Approximate values from a learned model for real and hypothetical materials

Hg2Cd2CaTe5 (Cm), (010) surface by ML-r2SCAN+rVV10 -> ionization potential 5.46 eV
(100) rock-salt AlN surface by ML-r2SCAN -> ionization potential 4.80 eV
(012) Rb3BiSb4P2S13 surface (P21/m) by ML-r2SCAN -> ionization potential 5.07 eV
InWN3 (C2/c), (10-1) surface by ML-r2SCAN -> ionization potential 5.85 eV
(11-20) TmGaS3 surface (P61) by ML-r2SCAN (remark: 4f levels left out) -> ionization potential 6.23 eV
(001) CsIn8As7Te2 surface (P-4m2) by ML-r2SCAN -> ionization potential 1.90 eV
(11-2) Zn5Sb2O12 surface (C2/m) by ML-r2SCAN -> ionization potential 6.49 eV
(001) Sr(SH)I surface (P21/m) by ML-r2SCAN+rVV10 -> ionization potential 6.51 eV
(02-21) Ca3HgO4 surface (R-3) by ML-r2SCAN -> ionization potential 4.14 eV
Ca3CdTe4 (P-43m), (100) surface by ML-r2SCAN -> ionization potential 5.59 eV
(11-20) KLaAl2SnP4 surface (P3m1) by ML-r2SCAN+rVV10 -> ionization potential 4.08 eV
Ba2SrC4N2 (P21/c), (010) surface by ML-r2SCAN -> ionization potential 3.15 eV
(110) K2Bi2O5 surface (Pna21) by ML-r2SCAN+U -> ionization potential 4.26 eV
(110) K2Li4O3 surface (I4/mmm) by ML-r2SCAN -> ionization potential 2.71 eV
(114) Ba4Sb2O surface (I4/mmm) by ML-r2SCAN+rVV10 -> ionization potential 2.65 eV
AgMoO2(PO4) (Pnma), (001) facet by ML-r2SCAN -> ionization potential 7.27 eV